NiCl3 [P-1] by ML-r2SCAN+U+rVV10 and HSE06 → static dielectric constant κ 6.6
BaMg2Sb2 [P-3m1] by ML-DFT (r2SCAN) → static dielectric constant κ 14.3
Na2NiTiO4 [P2/m] by ML-DFT (r2SCAN) → static dielectric constant κ 25.8
Tl2MnSiTe4 [I-42m] by ML-r2SCAN and r2SCAN+rVV10 → static dielectric constant κ 26.8
CsTaS4 [I2_12_12_1] by ML-r2SCAN and r2SCAN+rVV10 → static dielectric constant κ 7.1
GaSbTe2 [Pnma] by ML-r2SCAN and r2SCAN+rVV10 → static dielectric constant κ 23.4
KPbGaO4 [Imma] by ML-DFT (r2SCAN) → static dielectric constant κ 11.2
Ag2Cr3Zr4Si3O24 [R32] by ML-DFT (r2SCAN) → static dielectric constant κ 11.3
KLaS2 [R-3m] by ML-DFT (r2SCAN) → static dielectric constant κ 11.9
Y15ScZr16O56 [R-3m] by ML-r2SCAN+U and HSE06 → static dielectric constant κ 27.3
MgSc2HfO6 [R3] by ML-DFT (r2SCAN) → static dielectric constant κ 16.6
BSbPb3O5F4 [Pbcm] by ML-r2SCAN and r2SCAN+rVV10 → static dielectric constant κ 23.1